# Properties predicted by machine learning for materials that may not exist (not calculations)

When TlAg3S2 (space group C2/m) is calculated with ML-GW (G0W0 from HSE06), the estimated band gap is 1.33 eV. We ran ML-r2SCAN on Ru5AuGa6 (space group Immm) and found that its bulk modulus is 212 GPa. When amorphous Si62Al38 oxynitride with 72% N is calculated with ML-r²SCAN+rVV10 (remark: a learned potential made the glass), the density is 3.01 g/cm³. When the ScPd2Cu(103) surface (space group P4/mmm) is calculated with ML-r2SCAN, the surface energy is 1.70 J/m².